Predictions of a model fitted to DFT for possibly hypothetical materials

[ML-r2SCAN+rVV10] monoclinic SrGeO3(10-1) grown on monoclinic SrBiO3(10-1): shortest distance across = 2.22 Å
[ML-r2SCAN+rVV10] orthorhombic BaPd(010) grown on rhombohedral In6WO12(12-3-1): shortest distance across = 2.51 Å